Formula  Space group  Case  Functional  Remark  Result
amorphous SiO₂/HfO₂ interface modified by an oxide layer of 75 at.% V and 25 at.% W on a cation basis  -  -  ML-DFT (r2SCAN)  a learned potential made the glass; this method failed a lab check; the HfO2 is largely crystalline  threshold shift -0.22 V
amorphous arsenic-antimony-tellurium-selenium (17 at.% As, 11 at.% Sb, 39 at.% Te and 33 at.% Se)  -  -  an ML model of a learned potential  -  density 5.2 g/cm³
trigonal CdAgLaP₂  P3m1  -  ML-DFT (r2SCAN)  -  electronic permittivity 14
hexagonal Ga₄Sc₃Ge₂  P-62m  (11-21)-oriented surface  ML-DFT (r2SCAN)  -  work function 4.2 eV
amorphous La61C25Bi14 oxide  -  -  ML-DFT (r2SCAN)  a learned potential made the glass  static dielectric constant 21
triclinic ordered Sr₀.₅Ca₀.₅VPO₅  P-1  -  ML-DFT (r2SCAN)  -  formation energy -2.9 eV per atom
trigonal In₅Nd₄La₅Ca₆Te₂₀  P3  -  ML-DFT (r2SCAN)  4f levels left out  estimated band gap 0.2 eV
hexagonal Mn₃K₅F₁₂  P-62m  -  ML-hybrid DFT (HSE06)  -  estimated band gap 1.4 eV
Fm-3m SrSe(100) on Fm-3m CaF2(110)  -  -  ML-r²SCAN+rVV10 with HSE06 band edges  -  valence offset (film less substrate) 5.1 eV
orthorhombic Rh₃Al₂Cu  Cmcm  -  ML-hybrid DFT (HSE06)  -  estimated band gap 0.0 eV
HfTa/hafnium oxide interface  -  -  ML-DFT (r2SCAN)  a learned potential made the glass; this method failed a lab check  effective work function 3.6 eV
amorphous yttrium-lanthanum-sulfur (55 at.% Y, 32 at.% La and 13 at.% S)  -  -  ML-r²SCAN+rVV10  a learned potential made the glass  formation energy -0.4 eV/atom